Mg8BCa2 (space group C2/m) by ML-HSE => predicted E$_g$ (with SOC) 0.01 eV
NpNaK$_2$S$_4$ (space group Pmmm, orthorhombic) by ML-r²SCAN+rVV10 => predicted E$_g$ (with SOC) 0.50 eV
ZnRh$_4$Th (space group P6/mmm, hexagonal) by ML-r²SCAN => predicted E$_g$ (with SOC) 0.00 eV
NdKTeSe (space group R3m, rhombohedral) by ML-r²SCAN+rVV10 (remark: 4f levels left out) => predicted E$_g$ (with SOC) 1.42 eV
TaGaPbBaO$_6$ (space group R3, rhombohedral) by ML-HSE => predicted E$_g$ (with SOC) 4.30 eV
TaCs3TeSe3 (space group No. 160) by ML-HSE => predicted E$_g$ (with SOC) 2.82 eV
Li2MnSnSe4 (space group I-42m) by ML-r²SCAN => predicted E$_g$ (with SOC) 1.59 eV
YPd3S4 (space group Pm-3n) by ML-HSE => predicted E$_g$ (with SOC) 0.02 eV